Formula; Method; Remark; W_sep [J/m2]
film of ZnSiN2(010) on CdCN2(11-20); ML-r2SCAN+rVV10; this method failed a lab check; 1.3
film of NbAs2(001) on NiCl2(0001); ML-r2SCAN+rVV10; this method failed a lab check; 0.8